Estimated by a model fitted to DFT

HfZrO4 (Pc), Al occupying one Hf site in the first coordination shell of W occupying one Hf site, an ordered alloy by ML-HSE06 (remark: shallow levels aren't counted) => (0/-1) level measured from the valence band maximum 3.73 eV
tetragonal SrTiO3 (I4/mcm), single C interstitial in the first coordination shell of the Co_i defect by ML-HSE06 (remark: shallow levels aren't counted) => transition level above valence band (+5/+3) 2.03 eV
4H-SiC, Y-on-C substitution next to Be at a site normally held by Si by ML-estimated HSE06 (remark: shallow levels aren't counted) => position of the -1/-2 level above the VBM 2.58 eV
α-quartz GeO2 (P3121), substitutional Ti on the Ge site paired with the Lu-on-Ge substitution at nearest-neighbour distance by ML-HSE06 (remark: shallow levels aren't counted) => energy of the +1/0 transition above the valence band top 1.16 eV